Estimates from a network trained on simulations for real and hypothetical materials.

| Formula | Space group | Theory | Phonon-limited resistivity at 300 K [μΩ cm] |
|---|---|---|---|
| HfAlGaGe4Au3 | P21/c | ML-r2SCAN | 43 |
| PtLaGe | I41md | ML-PBEsol + SOC | 126 |
| Pd4Sc | I4/m | ML-r2SCAN | 13 |
| Ni8Pd | I4/mmm | ML-r2SCAN | 2.7 |
| Co2ScB2 | I4/mmm | ML-r2SCAN | 10 |
| AgAu2 | Fd-3m | ML-r2SCAN | 5 |
| CoCd6Ti2Th | Cmce | ML-PBEsol + SOC | 70 |
| La3AsN | C2/m | ML-r2SCAN | 148 |
| Os2MnB2 | P-3m1 | ML-r2SCAN | 30 |
| CuMg2Sr | Cmcm | ML-r2SCAN | 16 |
| Y2Se | Cmcm | ML-PBEsol + SOC | 78 |
| Rh2FeEr2 | Immm | ML-r2SCAN | 37 |
| Sc3Zr2Sn3 | P63/mcm | ML-r2SCAN | 75 |
| WP | P4/nmm | ML-r2SCAN | 22 |
| IrCaAs | I41md | ML-PBEsol + SOC | 75 |
| Bi2NbV | P4mm | ML-r2SCAN | 29 |